- cobalt(0001)/anti-rutile-type dititanium nitride (101) interface: ML-r²SCAN+rVV10 (remark: this method failed a lab check) interfacial work of separation 3.40 J/m^2
- Ba$_{3}$LaIrO$_{6}$ (R-3c, no. 167): ML-r2SCAN hole mass 4.3 m₀
- GaTiTaS$_{6}$ (Pc, no. 7): ML-r2SCAN hole mass 1.00 m₀
- lithium tellurate (R-3c, no. 167): ML-r2SCAN electronic part of the relative permittivity (ε$_{el}$) 3.35
- La2OBr2 (P-3m1): ML-r2SCAN electron-phonon resistivity at 300 K 89 uOhm cm
- bilayer of ZrOF: ML-r²SCAN+rVV10 (remark: this method failed a lab check) work of adhesion 0.349 J/m^2
- iridium(001)/wurtzite-type gallium nitride (10−10) interface: ML-r²SCAN+rVV10 with HSE06 band edges barrier height Φ$_{Bn}$ 1.65 eV
- monolayer phosphorene on Pd(110): ML-r²SCAN+rVV10 with HSE06 band edges (remark: this method failed a lab check) barrier height Φ$_{Bn}$ 0.59 eV
- hafnium oxide (P2$_{1}$/c, no. 14), Al-for-Hf substitution (AlHf): ML-HSE06 (remark: further charges may be stable) trap level E$_{t}$ − E$_{v}$ (1−/0) 0.87 eV
- BiZn$_{2}$O$_{2}$(AsO$_{4}$) (Pnma, no. 62), interstitial Zn (Zn$_\text{i}$) diffusion, ion charge: 2, path: the easiest: ML-HSE06 on a learned potential's paths E$_{m}$ 0.60 eV
- (10-10) FrRb$_{5}$H$_{3}$I$_{5}$Br$_{4}$ surface (R-3c, no. 167): ML-r²SCAN+rVV10 VBM depth below vacuum 5.87 eV
- Ni$_{3}$Rh$_{2}$ (Immm, no. 71): ML-r2SCAN formation energy per atom 0.04 eV per atom